To the reader: each result here is what a machine-learned model estimates the named functional would give, not a calculation or measurement. Some random noise has been added.

For a layer of Cu(111) on a substrate of MoB2(10-14) (rhombohedral MoB2 structure) with 4.3e14 atoms/cm² of S sandwiched between them (remark: this method has passed no lab check, and failed one on pairs that react), the work of separation after relaxation expected from surrogate r2SCAN+rVV10 is 1.5 J/m2.
The surrogate HSE06 data give the defect-pair binding energy for Sb on the Mg sublattice as a nearest neighbour of Pd at an interstitial site in MgO (Fm-3m) (remark: all defects neutral) as 2.46 eV.
Turning to an interface holding 4.8e14 atoms/cm² of Mg between Bi(0001) and TiSi(210) (FeB structure) (remark: not checked against measurements), the surrogate r2SCAN relaxed separation energy per unit area amounts to about 1.0 J/m2.
The surrogate HSE06 functional places the neutral binding energy (referenced to the two isolated neutral defects, positive if pairing is favoured) for Fe substituting for La next to one Ga atom in place of a host La atom in LaAlO3 at 0.9 eV.
Question: For the Ge-on-Si substitution at the Si(110) face beneath a layer of Ru (remark: an idealized interface), what is the segregation energy (dopant energy at the best interface site minus that inside the semiconductor) in surrogate r2SCAN? Answer: 0.0 eV.
